Neither calculated nor measured, every value below is a machine-learned model's estimate of what the named method would find. Some random noise has been added.

Density functional theory with ML-estimated r2SCAN puts the relaxed work of separation (impurity left on the energetically preferred surface) for Pb(111) on tungsten carbide-type TaN(10-10) with 3.6 atoms/nm² of Mg trapped beneath the film (remark: not checked against measurements) at 0.43 J/m².
The ML-estimated r2SCAN+rVV10 data give the work of separation (relaxed, with the impurity staying on whichever surface gives the lower energy) for Ru(0001) on RuO2(110) (rutile structure) with Cr at an areal density of 10.2 nm^-2 trapped beneath the film (remark: this method has passed no lab check, and failed one on pairs that react) as about 3.7 J/m2.
Turning to a layer of Ni(111) on a substrate of Pt-ended delafossite-type PtCoO2(0001) with Cl at an areal density of 14.6 nm^-2 sandwiched between them (remark: this method has passed no lab check, and failed one on pairs that react), the ML-estimated r2SCAN+rVV10 impurity-modified work of separation amounts to 1.84 J/m².
The ML-estimated r2SCAN result for the relaxed work of separation (impurity left on the energetically preferred surface) of Au(111)/C40-type NbSi2(11-21) with 2.6 S atoms per square nanometre between film and substrate (remark: not checked against measurements) is about 0.93 J/m2.
For Au(111) on TiN(001) (rock salt structure) with C at a dose of 1.1e15 cm^-2 between them (remark: not checked against measurements), the separation energy per unit area (after relaxation, impurity kept on the side that minimizes the energy) expected from ML-estimated r2SCAN is 0.4 J/m².
Note that the ML-estimated r2SCAN+rVV10 relaxed separation energy per unit area for a layer of Pd(111) on a substrate of S-ended 211 MAX-type Ti2SC(0001) with Cr at 1/4 monolayer coverage sandwiched between them (remark: this method has passed no lab check, and failed one on pairs that react) is 2.7 J/m2.
In the ML-estimated r2SCAN+rVV10 description of the W(110)/TiC(110) (rock salt structure) stack with H at a coverage of 1 ML between the layers (remark: this method has passed no lab check, and failed one on pairs that react), the relaxed work of adhesion is 2.60 J/m².
Entry for the TiN(001)/tungsten carbide-type TaN(10-10) junction incorporating B impurities at 9.5e14 cm⁻² (remark: not checked against measurements): ML-estimated r2SCAN work of separation (relaxed separated slabs minus the joined interface, per unit area, with the impurity on its preferred side) = 1.54 J/m2.
The film-substrate work of separation (including relaxation, with the impurity remaining on the surface where it is more stable) that ML-estimated r2SCAN+rVV10 assigns to an overlayer of TiN(001) on ζ-Fe2N-type Mo2C(111) with 4.8 B atoms per square nanometre at the buried interface (remark: this method has passed no lab check, and failed one on pairs that react) is about 2.5 J/m2.
The ML-estimated r2SCAN value of the relaxed work of separation (impurity left on the energetically preferred surface) for the CoAl(110)/MoB2(01-12) (rhombohedral MoB2 structure) interface with a sheet density of 1.4e15 Cr atoms per cm² (remark: not checked against measurements) is 3.6 J/m2.
[ML-estimated r2SCAN] The relaxed separation work (lower of the values for leaving the impurity on the film or on the substrate) for the Pb(001)-on-NiSi(111) (MnP structure) interface carrying C at an areal density of 9.7 nm^-2 (remark: not checked against measurements) is 0.6 J/m2.
For a film of Al3Sc(111) on C49-type TiSi2(111) with N at 10.7 atoms per nm² at the interface (remark: not checked against measurements), the relaxed work of separation expected from ML-estimated r2SCAN is 1.0 J/m².
For an interface holding H at a dose of 1.1e15 cm^-2 between Nb(110) and HfSi2(111) (C49 structure) (remark: not checked against measurements), the interfacial work of separation (both surfaces relaxed, impurity retained by the one that binds it more strongly) expected from ML-estimated r2SCAN is 2.55 J/m2.
For reference, the ML-estimated r2SCAN+rVV10 relaxed adhesion energy (work per area to split the interface, minimized over which surface keeps the impurity) for a layer of Pt(001) on a substrate of zircon-type ZrSiO4(100) with 1/3 ML of N sandwiched between them (remark: this method failed a lab check: a work of adhesion's change between two substrates) is about 0.9 J/m2.
